The following values are all machine-learning estimates of the named functional's results, rather than calculations or measurements. Some random noise has been added.

The ML-estimated r2SCAN meta-GGA number for the bulk-to-interface segregation energy of Si on the Ge sublattice sitting between the Ir$_2$Si film and the Ge(111) surface (remark: an idealized interface) is -0.6 eV.
Our ML-estimated HSE06 hybrid DFT estimate of the binding energy (neutral defects, energy released on pairing) for a defect pair of Au substituting for Ge and In substituting for Ge (Au(Ge)–In(Ge)) in zinc-blende Si₀.₅Ge₀.₅ (chemically ordered alloy) is about 0.32 eV.
Next is interstitial Nb at the interface between a-Sn$_{0.6}$Zn$_{0.4}$O$_{1.6}$ and Si(001) (remark: an idealized interface; a learned potential made the glass), where ML-estimated r2SCAN meta-GGA puts the best-site segregation energy (interface minus semiconductor interior) at about -1.3 eV.
Here the relaxed separation energy per unit area for Au(111)/V-terminated cubic perovskite-type SrVO$_3$(001) with 10.3 atoms of S per square nanometre between film and substrate (remark: this method has passed no lab check, and failed one on pairs that react) is given by ML-estimated r2SCAN+rVV10 as about 0.90 J/m².
We consider Si_Zn–Pt_i in zinc-blende ZnSe (F-43m), for which the ML-estimated HSE06 hybrid DFT binding energy (positive if they attract) (between neutral defects) is 1.5 eV.
Applied to the As_Si substitutional defect at the buried interface of Nb$_3$Ga-covered Si(111) (remark: an idealized interface), ML-estimated r2SCAN meta-GGA gives the interfacial segregation energy as -0.9 eV.
ML-estimated HSE06 hybrid DFT puts the binding energy (positive if they attract) (between neutral defects) for interstitial Na next to interstitial S in diamond cubic Si (Fd-3m) at about 1.0 eV.
For As on Si's site next to Mo on Si's site in diamond cubic Si (Fd-3m), ML-estimated HSE06 hybrid DFT gives the E_b (energy released on pairing) for neutral defects as about 1.79 eV.
Within the ML-estimated r2SCAN meta-GGA approximation, the relaxed work of separation (cost per unit area of detaching the film, with the impurity on the more favourable face) for an overlayer of TiAl(101) on β-YF3-type YF$_3$(010) with 9.0e14 F atoms per square centimetre at the buried interface (remark: not checked against measurements) takes the value 0.19 J/m².
Based on ML-estimated HSE06 hybrid DFT, the binding energy (positive if they attract) (between neutral defects) for interstitial Co next to interstitial Ni in diamond cubic Si (Fd-3m) is estimated at 1.0 eV.
In the case of the Al(111)/CrB-type TaB(111) junction incorporating 6.1 Si atoms per square nanometre (remark: this method has passed no lab check, and failed one on pairs that react), the work of adhesion (energy per area to part the interface into relaxed surfaces, leaving the impurity where the energy is lower) from ML-estimated r2SCAN+rVV10 is about 1.54 J/m².
The ML-estimated r2SCAN meta-GGA number for the best-site segregation energy (interface minus semiconductor interior) of substitutional Sb on the Si site at the Si(001) face beneath a layer of a-Ba$_{0.8}$La$_{0.2}$O$_{1.1}$ (remark: an idealized interface; a learned potential made the glass) is about -0.56 eV.
If you need the pair binding energy for neutral pair from neutral constituents (isolated defects minus complex) for a Ni(Cd)-V(Cd) pair in zinc-blende cadmium(II) telluride (F-43m), ML-estimated HSE06 hybrid DFT gives 0.6 eV.
Applied to the Mg/Si(110) heterointerface hosting Ru at an interstitial site (remark: an idealized interface), ML-estimated r2SCAN meta-GGA gives the interface segregation energy (lowest-energy interface site minus semiconductor bulk site) as -1.6 eV.
Result for single-layer WS$_2$ containing the Mo adatom and an added Al atom on top of the layer as nearest neighbours (remark: all defects neutral), ML-estimated HSE06 hybrid DFT level, defect-pair binding energy: 1.5 eV.
When the BiGa2V complex in elemental silicon (Si) is treated with ML-estimated HSE06 hybrid DFT, the full dissociation energy (cost of separating the cluster into a vacancy and individual dopants, all neutral) is about 4.8 eV.
The ML-estimated r2SCAN meta-GGA result for the segregation energy (dopant energy at the best interface site minus that inside the semiconductor) of the Ca$_5$Ge$_3$ (relaxed from COD 1525750)/Ge(001) interface with substitutional As on the Ge site (remark: an idealized interface) is -1.2 eV.
